Surrogate-model predictions

Task: estimate the estimated r2SCAN+rVV10 result for Fm-3m RaF2(111) on F-43m GaSb(111)B.
Answer: work of separation 0.9 J/m^2

Q: What does estimated r2SCAN+rVV10 give for Zr<sub>3</sub>Ge(100) grown on Co<sub>2</sub>FeAl(100)?
A: The work of separation is 4.3 J/m^2.

Task: estimate the estimated r2SCAN+rVV10 result for the Li(110)–Ni<sub>2</sub>B(101) (CuAl2 type) interface (remark: this method has passed no lab check, and failed one on pairs that react).
Answer: work of separation 2.7 J/m^2

Q: What does estimated r2SCAN+rVV10 give for LaB<sub>6</sub>(111) grown on AuBr(001) (remark: this method failed a lab check: work of separation)?
A: The work of separation is 0.4 J/m^2.

Q: What does estimated r2SCAN+rVV10 give for P63mc CdBr2(0001) on F-43m GaAs(111)A?
A: The work of separation is 0.3 J/m^2.

Q: What does estimated r2SCAN+rVV10 give for YB<sub>2</sub>(11-20) grown on ScAl<sub>3</sub>(100)?
A: The work of separation is 2.7 J/m^2.

Q: What does estimated r2SCAN+rVV10 give for HfH<sub>2</sub>(112) grown on K<sub>2</sub>Se<sub>3</sub>(110) (remark: this method failed a lab check: work of separation)?
A: The work of separation is 1.4 J/m^2.

Task: estimate the estimated r2SCAN+rVV10 result for monoclinic MoO<sub>2</sub>(010) grown on SrTiO<sub>3</sub>(100) (remark: this method failed a lab check: work of separation).
Answer: work of separation 1.2 J/m^2

Q: What does estimated r2SCAN+rVV10 give for AgCu<sub>2</sub>PS<sub>4</sub>(010) grown on MgI<sub>2</sub>(01-11)?
A: The work of separation is 0.3 J/m^2.

Task: estimate the estimated r2SCAN+rVV10 result for TiRe(100) grown on TaB(001).
Answer: work of separation 6.3 J/m^2

Task: estimate the estimated r2SCAN+rVV10 result for R-3 SbI3(0001) on I4/mmm Sr3Ti2O7(001).
Answer: work of separation 0.4 J/m^2

Task: estimate the estimated r2SCAN+rVV10 result for the Zr(0001)–CaO(110) (rock salt type) interface (remark: this method failed a lab check: a work of adhesion's change between two substrates).
Answer: work of separation 2.2 J/m^2

Q: What does estimated r2SCAN+rVV10 give for NiTe<sub>2</sub>(0001) grown on LaNbO<sub>4</sub>(110) (remark: this method failed a lab check: work of separation)?
A: The work of separation is 0.4 J/m^2.

Task: estimate the estimated r2SCAN+rVV10 result for WC(10-11) grown on SnO(001) (remark: this method failed a lab check: work of separation).
Answer: work of separation 1.6 J/m^2

Q: What does estimated r2SCAN+rVV10 give for R32 Ni3Se2(10-11) on F-43m NiMnSb(100)?
A: The work of separation is 2.3 J/m^2.

Task: estimate the estimated r2SCAN+rVV10 result for TbHg(100) grown on ScSe(100).
Answer: work of separation 1.6 J/m^2

Q: What does estimated r2SCAN+rVV10 give for CuAu(110) grown on fcc Co(111)?
A: The work of separation is 3.3 J/m^2.

Task: estimate the estimated r2SCAN+rVV10 result for InP(111)B grown on Sb<sub>2</sub>TeSe<sub>2</sub>(0001).
Answer: work of separation 0.3 J/m^2

Q: What does estimated r2SCAN+rVV10 give for LaRh<sub>2</sub>(110) grown on Ac(100)?
A: The work of separation is 3.1 J/m^2.

Task: estimate the estimated r2SCAN+rVV10 result for SrTiN<sub>2</sub>(001) grown on ZrOS(100).
Answer: work of separation 2.1 J/m^2

Task: estimate the estimated r2SCAN+rVV10 result for Fm-3m Fe3Si(110) on P42/mnm IrO2(100).
Answer: work of separation 3.7 J/m^2

Q: What does estimated r2SCAN+rVV10 give for SrCaSi(100) grown on CuBS<sub>2</sub>(103)?
A: The work of separation is 1.3 J/m^2.

Q: What does estimated r2SCAN+rVV10 give for YGa<sub>2</sub>(0001) grown on HoHg(110)?
A: The work of separation is 2.3 J/m^2.

Task: estimate the estimated r2SCAN+rVV10 result for Pt(100) grown on Ru<sub>5</sub>Si<sub>3</sub>(010).
Answer: work of separation 4.5 J/m^2